Estimated by a model fitted to DFT

{"formula": "wurtzite GaN", "sg": "P63mc", "case": "As on Ga's site next to interstitial C", "xc": "ML-HSE06", "binding energy at E_F = the conduction band's bottom [eV]": 1.7}
{"formula": "C", "sg": "Fd-3m", "case": "Bi occupying one C site directly beside an extra Li atom between lattice sites", "xc": "ML-estimated HSE06", "remark": "shallow levels aren't counted", "+1/0 thermodynamic level below the CBM [eV]": 2.93}
{"formula": "rutile SnO2", "sg": "P42/mnm", "case": "O monovacancy as a nearest neighbour of substitutional Ba on the Sn site", "xc": "estimated HSE06", "complex binding energy for total charge 0 [eV]": 2.8}
{"formula": "HfZrO4", "sg": "Pc", "case": "nearest-neighbor pair of Na in place of one Zr atom and Lu at a Zr site, an ordered alloy", "xc": "ML-predicted HSE06", "remark": "shallow levels aren't counted", "ε(+1/0) above the valence band maximum [eV]": 0.59}
{"formula": "rutile TiO2", "case": "Si_Ti-V_O pair", "xc": "surrogate HSE06", "remark": "shallow levels aren't counted", "location of ε(+2/+1) above the valence band edge [eV]": 3.29}
{"formula": "4H-SiC", "case": "nearest-neighbor pair of an extra, interstitial Na atom and a C atom at an interstitial site", "xc": "surrogate HSE06", "defect-pair binding energy for C_i(0) + Na_i(+1) → C_i–Na_i(+1) [eV]": 0.61}
{"formula": "zinc-blende ZnTe", "case": "mobile interstitial Nb [+3]", "xc": "ML-predicted HSE06", "migration barrier [eV]": 1.53}
{"formula": "zinc-blende GaP", "case": "nearest-neighbor pair of a missing Ga atom and Sc on the Ga site", "xc": "surrogate HSE06", "binding energy (positive if they attract) (Sc_Ga(0) + v_Ga(-1) → Sc_Ga–v_Ga(-1)) [eV]": 0.23}
{"formula": "α-Al2O3", "sg": "R-3c", "case": "substitutional P on the O site and Ag substituting for Al side by side", "xc": "surrogate HSE06", "complex binding energy for total charge +3 [eV]": 4.36}
{"formula": "zinc-blende CdTe", "sg": "F-43m", "case": "interstitial Cu and a vacancy on the Cd sublattice on neighbouring sites", "xc": "ML-predicted HSE06", "remark": "shallow levels aren't counted", "+1/-1 ionization level above the VBM [eV]": 0.27}
{"formula": "wurtzite ZnO", "case": "Al_Zn-C_O pair", "xc": "surrogate HSE06", "remark": "shallow levels aren't counted", "+3/+1 ionization level above the VBM [eV]": 0.25}
{"formula": "zinc-blende SiGe", "case": "vacant Ge site beside a Sn atom occupying a Ge site, an ordered alloy", "xc": "surrogate HSE06", "remark": "shallow levels aren't counted", "distance of the 0/-1 level below the conduction band [eV]": 0.56}